Within ML-DFT (r2SCAN), CuMg3Rh2(2 0 1) (Cmmm) is found to have an E_vac − E_F of 4.05 eV.

Within ML-r²SCAN+rVV10, Tl(0001) on CaO(110) (rock salt structure) (remark: this method failed a lab check) is found to have a work of separation of 0.91 J m⁻².

CuPd(110) in contact with Ti-terminated CaTiO3(010) (orthorhombic perovskite structure) was studied in ML-r²SCAN+rVV10 with HSE06 band edges, where its n-type barrier height equals 0.72 eV.

Ag70W16As14 glass was studied in ML-r²SCAN with HSE06's shift (remark: a learned potential made the glass; this method failed a lab check), where its estimated Tauc gap equals 1.93 eV.

Within ML-r²SCAN+rVV10, Te32Ge31Se20Ag17 glass (remark: a learned potential made the glass) is found to have an elastic modulus (E) of 31.3 GPa.

Tl(0001) in contact with CaCO3(10−14) (calcite structure) was studied in ML-r²SCAN+rVV10 with HSE06 band edges, where its n-type barrier height equals 3.14 eV.

Within ML-hybrid DFT (HSE06), O_Sb in Ba3NSb (P6_3/mmc) (remark: further charges may be stable) is found to have an E(+/0) - E_VBM of 0.80 eV.

Within ML-r²SCAN and r²SCAN+rVV10, Co4N8PSbSi2 (P2_1/c) is found to have a clamped-ion dielectric permittivity ε(∞) of 8.5.